Estimates, from a fitted model

For each compound: ML-estimated thermal conductivity k [W/(m K)]; ML-estimated formation energy [eV/atom]; ML-estimated atomic volume Ω [Å³]; ML-estimated melting point T_m [K]
Fe₂Re₂O₉: 2.6, -1.64, 14.0, 1122
ScBS₃: 5.4, -1.33, 19.0, 1342
LiY0.51Sc0.49F4: 4.3, -3.98, 11.6, 1079
SrHo₂MgO₅: 2.1, -3.56, 13.2, 2240
Ge₀.₀₃Si₂.₉₇Y₃.₇₁O₀.₂₂: 2.0, -1.01, 22, 2008
KBaBi (P4/nmm, #129): 1.1, -0.85, 44, 1223
TlAlTe2: 0.61, -0.52, 31, 1146
MgSm₂Pt₂O₈: 3.1, -2.33, 12.1, 1913